All results below come from a machine-learned surrogate that estimates what the named method would give; none is a calculation or measurement. Some random noise has been added.

Estimated full dissociation energy (cost of separating the cluster into a vacancy and individual dopants, all neutral) for a dopant-vacancy complex of composition MgC3V in Si (estimated HSE06): 4.4 eV.
The predicted relaxed film-substrate work of separation for the Al3Sc(111)/TaSi2(0001) (C40 structure) interface with 5.1 atoms/nm² of Cl (remark: not checked against measurements), using estimated r2SCAN, is about 0.41 J/m².
The table lists the estimated HSE06 pair binding energy (energy of the isolated neutral defects minus that of the neutral pair) for one vanadium atom in an interstitial position and one Li atom in an interstitial position in adjacent positions in the litharge-type SnO lattice as about 0.9 eV.
The estimated HSE06 data give the neutral-pair binding energy for the 1NN complex of an interstitial Nb atom with interstitial Na in InGaAs2 as 0.6 eV.
The estimated r2SCAN value of the interfacial dopant segregation energy for IrGe on SiGe(110) with substitutional N on the Si site at the interface (remark: an idealized interface) is about -1.2 eV.
We consider Mo(110) deposited over an amount of Mg equivalent to 0.33 ML on C-ended W2C(110) (ζ-Fe2N structure) (remark: this method has passed no lab check, and failed one on pairs that react), for which the estimated r2SCAN+rVV10 relaxed separation work is about 2.91 J/m2.
For the neutral binding energy (referenced to the two isolated neutral defects, positive if pairing is favoured) for a pair of adjacent defects in ZrSiO4 comprising a single Sn atom replacing Si and the Co_i defect, the estimated HSE06 value is 1.49 eV.
[estimated HSE06] The defect-defect binding energy for the W-on-Si substitution and one Ni atom in an interstitial position side by side in SiGe (remark: all defects neutral) is about 1.4 eV.
For the vanadium interstitial attached to a vacancy decorated with three P on adjacent substitutional sites in Si (Fd-3m) (remark: all defects neutral), the interstitial trapping energy expected from estimated HSE06 is 3.1 eV.
Estimated relaxed work of adhesion for the Co(0001)/La2SiO5(100) (X1 oxyorthosilicate structure) stack with 7.6 Cr atoms per square nanometre between the layers (remark: this method failed a lab check: a work of adhesion's change between two substrates) (estimated r2SCAN+rVV10): 1.4 J/m2.
Based on estimated HSE06, the neutral complex binding energy for an interstitial B atom directly beside the vanadium interstitial in 3C-SiC is estimated at 1.5 eV.
Within the estimated HSE06 approximation, the defect-pair binding energy for a single Cd atom replacing Si adjacent to Y occupying one Si site in silicon (remark: all defects neutral) takes the value about 1.8 eV.
Estimated HSE06 | Ga2O3 (C2/m) containing a single W interstitial and an extra Na atom between lattice sites as nearest neighbours (remark: all defects neutral) | defect-pair binding energy | 0.07 eV
For P substituting for Si at an interface site in the WB (relaxed from COD 9008954)/Si(001) stack (remark: an idealized interface), the segregation energy (dopant energy at the best interface site minus that inside the semiconductor) expected from estimated r2SCAN is -0.9 eV.
Question: For a single W interstitial at the buried interface of TaRh3-covered Si(110) (remark: an idealized interface), what is the segregation energy per atom (most stable interface position minus a position inside the semiconductor) in estimated r2SCAN? Answer: about -2.7 eV.
Here the work of separation (relaxed separated slabs minus the joined interface, per unit area, with the impurity on its preferred side) for Cu(111) on rock salt-type CaO(001) with 12.5 atoms of F per square nanometre where the two meet (remark: this method failed a lab check: a work of adhesion's change between two substrates) is given by estimated r2SCAN+rVV10 as about 1.3 J/m2.
We report the estimated r2SCAN bulk-to-interface transfer energy (dopant energy at the best interface site minus that in the semiconductor) for an extra S atom between lattice sites at the plane of contact between Lu5Si3 and Si(001) (remark: an idealized interface) as -2.4 eV.
